Estimates, from a fitted model

Columns: ML-estimated atomic volume Ω [Å³]; ML-estimated thermal conductivity κ [W/(m K)]
HgYCsTe3, 36.7 0.53
Fe13Ba (Fm-3c, cubic), 13.95 14
CoRbP3O9, 13.97 2.3
Ir2K4OBr10, 30.1 0.48
Ti15Sr5B4, 20.9 5.6
TbKP2H4O9, 11.64 1.1
KH4CN3, 9.80 1.8
BTe2H4C6SCl5, 18.36 1.6